Properties predicted by machine learning for real and hypothetical materials.

At the ML-r²SCAN+U+rVV10 shifted to the HSE06 gap level, Cu2TeF8 (P-1) shows an α at 589 nm (direct transitions only) of 0.0 per μm. According to ML-r²SCAN, PrCuSn3 (I4mm) has an elastic stiffness constant C44 of 20.3 GPa.